ML-HSE06+SOC predicts that the junction between Al₀.₁₂₅Ga₀.₈₇₅As₀.₇₅Sb₀.₂₅ and InGaAs (56.25% In) on a (110) Ge substrate (remark: this method failed a lab check) has a conduction band discontinuity ΔEc (positive if higher in the second layer) of -0.48 eV.